Formula & Symmetry & Theory & Conduction-band effective mass along c [m_e] \\
\hline
C$_{14}$H$_{10}$CoN$_{6}$O$_{4}$ & #9 & ML-r2SCAN+rVV10 & 10.8 \\
Nd$_{3}$HoO$_{6}$ & #7 & ML-r2SCAN meta-GGA & 0.68 \\
SrMgSH & #156 & ML-r2SCAN meta-GGA & 1.10 \\
Y2Sn3Se6 & R-3m & ML-r2SCAN+rVV10 & 1.74 \\
Ga$_{3}$SbAs$_{2}$ & #20 & ML-r2SCAN+rVV10 & 0.063 \\
UNBr & #129 & ML-r2SCAN+rVV10 & 8.6 \\
BaThP2 & R-3m & ML-r2SCAN+rVV10 & 0.32 \\
BiSr$_{2}$O$_{2}$(SbO$_{4}$) & #36 & ML-r2SCAN meta-GGA & 0.56 \\
Ca$_{3}$V$_{2}$O$_{7}$ & #139 & ML-r2SCAN+U & 5.9 \\
CsNaZnS2 & I-4m2 & ML-r2SCAN+rVV10 & 0.31 \\
KNa$_{3}$Cd$_{4}$F$_{12}$ & #194 & ML-r2SCAN+rVV10 & 0.61 \\
K$_{3}$EuO$_{3}$ & #9 & ML-r2SCAN meta-GGA & 10.4 \\